At the ML-HSE level, Cu2HfS3 (copper hafnium sulfide) (P42/mnm, no. 136) shows an estimated energy gap of 1.57 eV. At the ML-HSE level, Ga2Te2S (Cc, no. 9) shows an estimated energy gap of 2.04 eV. At the ML-HSE level, Zn2P2S7 (C2, no. 5) shows an estimated energy gap of 3.33 eV. According to ML-HSE, LaBi3Au4O12 (lanthanum bismuth gold oxide) (Pm, no. 6) has an estimated energy gap of 2.29 eV.